TiSb2(101) [I4/mcm] contact to LiZnN(110) [F-43m] / ML-r2SCAN+rVV10 with HSE06 band edges (remark: this method failed a lab check) / electron barrier 0.36 eV